Calculated results with some random noise added

At the approximate HSE06 level, Hf on Si's site next to interstitial K in α-quartz SiO2 (remark: the host may rearrange around Hf_Si–K_i(0)) shows a binding energy (positive if they attract) (between neutral defects) of 1.03 eV.
According to approximate HSE06, the C_O-C_O pair in Hf0.5Zr0.5O2 in hafnia's polar orthorhombic form, with Hf and Zr in alternate (001) planes (remark: a level of C_O–C_O may be missing) has a binding energy at E_F = the conduction band's bottom of -0.56 eV.
According to approximate HSE06, a gallium atom occupying a tin site paired with yttrium replacing a tin atom in alpha-SnO [P4/nmm] has a pair binding energy for a Fermi level at mid-gap of 0.58 eV.
At the approximate HSE06 level, Ca occupying one Zr site paired with Ga at a site normally held by Zr at nearest-neighbour distance in monoclinic ZrO2 (remark: the host may rearrange around Ca_Zr–Ga_Zr(+1); a lower state of Ca_Zr–Ga_Zr(+1) may be missing; the host may rearrange around Ca_Zr(0); the host may rearrange around Ga_Zr(+1)) shows a binding energy associated with Ca_Zr(0) + Ga_Zr(+1) → Ca_Zr–Ga_Zr(+1) of 1.44 eV.
According to approximate HSE06, a complex of La in place of one Hf atom and S replacing an O atom in monoclinic HfO2 (remark: the host may rearrange around La_Hf–S_O(+7); La_Hf–S_O(+7) may not be converged; the host may rearrange around La_Hf(+2); S_O(+8) may not be converged; a level of La_Hf–S_O may be missing) has a binding energy for E_F pinned at the host's own trapped hole's level of 0.52 eV.
According to approximate HSE06, Zn on the Ga sublattice immediately neighbouring B at a site normally held by Ga in zinc-blende GaAs [F-43m] has a binding energy of the complex formed via B_Ga(0) + Zn_Ga(-1) → B_Ga–Zn_Ga(-1) of -0.08 eV.
At the approximate HSE06 level, the O monovacancy as a nearest neighbour of the Si_Ga substitutional defect in β-Ga2O3 (remark: Si_Ga–v_O(+3) has rearranged away from the named sites) shows a binding energy (positive if they attract) (Fermi level at mid-gap) of -0.12 eV.
According to approximate HSE06, a complex of substitutional Cl on the Se sublattice and Cl on the Se site in zinc-blende ZnSe has an energy lowering upon pairing, Cl_Se(+1) + Cl_Se(+1) → Cl_Se–Cl_Se(+2) of -0.44 eV.
At the approximate HSE06 level, the nearest-neighbour configuration of a single Ge vacancy and a single F atom replacing O in rutile GeO2 (remark: F_O–v_Ge(+1) can rearrange into a lower defect; the host may rearrange around F_O–v_Ge(+1); F_O–v_Ge can rearrange into a lower defect; v_Ge(0) can rearrange into a lower defect; the host may rearrange around v_Ge(0); v_Ge can rearrange into a lower defect) shows a binding energy of the pair in charge state +1 of 1.47 eV.
At the approximate HSE06 level, a complex of O at a S site and a H interstitial in tungstenite (WS2) [P63/mmc] shows an energy released by the reaction O_S(0) + H_i(+1) → O_S–H_i(+1) of 0.84 eV.
At the approximate HSE06 level, N substituting for Se paired with Nb at a W site in 2H-WSe2 [P63/mmc] shows a neutral complex dissociation energy of 0.7 eV.
According to approximate HSE06, Al on Mg's site next to Li on Mg's site in MgO [Fm-3m] has a fixed-charge binding energy for Al_Mg(+1) + Li_Mg(0) → Al_Mg–Li_Mg(+1) of 0.39 eV.